Ta5P4Ru4Se10 in I-4m2
functional: ML-hybrid DFT (HSE06)
estimated band-gap energy: 0.00 eV

monoclinic GdAgB₃S₄O₁₉ in P2₁/c, No. 14
functional: ML-hybrid DFT (HSE06)
estimated band-gap energy: 2.22 eV

rhombohedral GaAl₃Ge₂SbAs₃ in R3m, No. 160
functional: ML-GW (G0W0 from r2SCAN)
estimated band-gap energy: 1.18 eV

monoclinic PbIn₁₅Se₈S₁₆ in Pm, No. 6
functional: ML-HSEsol
estimated band-gap energy: 1.31 eV

rhombohedral Rb₂Rh(FO₃)₆ in R-3, No. 148
functional: ML-hybrid DFT (HSE06)
estimated band-gap energy: 1.33 eV

monoclinic La₄Ge₂TeS in P2/m, No. 10
functional: ML-hybrid DFT (HSE06)
estimated band-gap energy: 0.00 eV

triclinic Sr₂Ta₄Ni₅O₂₀ in P-1, No. 2
functional: ML-hybrid DFT (HSE06)
estimated band-gap energy: 1.79 eV

tetragonal K₃SiH₃Te₂ in I4cm, No. 108
functional: ML-HSEsol
estimated band-gap energy: 2.98 eV

monoclinic HfVS₄ in C2/m, No. 12
functional: ML-hybrid DFT (HSE06)
estimated band-gap energy: 0.40 eV

rhombohedral Tl₃SbS₃ in R3m, No. 160
functional: ML-hybrid DFT (HSE06)
estimated band-gap energy: 1.87 eV

SrAl2As2 in P63/mmc
functional: ML-hybrid DFT (HSE06)
estimated band-gap energy: 0.63 eV

CuCr4VS8 in P3m1
functional: ML-hybrid DFT (HSE06)
estimated band-gap energy: 0.99 eV